Estimates, from a fitted model

compound | ML-estimated static dielectric constant
Ca0.83Sr0.17MnO3 37
NaSrAsBr2Cl6 6.6
Sr4ErAs3O10 11
Na3Ti2NbO8 25
Sr2Zr2GeO8 18
BaZr(GeSe3)3 14
RbGeBO4 6.2
TaZrFeO6 32
Ba2CoTi2O7 17
SmGaO3 20
cupric iodide (CuI2) 7.9
CaLaRhO4 17
La2MnCuS6 20
Co4H6C6N9Br3O 5.1
LiWZnO4 13
hafnium(IV) bromide (HfBr4) 6.0
Cs2LiF3 9
Cl1.9I0.1O7 (space group C2/c) 4.7
Zn2.88Ni0.12BPO7 9
Rb3Sc3Al2O9 12
Rb6W11O36 34
caesium selenide (Cs2Se) (space group Fm-3m, no. 225) 6.9
KAsTeO6 7.7
PK4NO2 8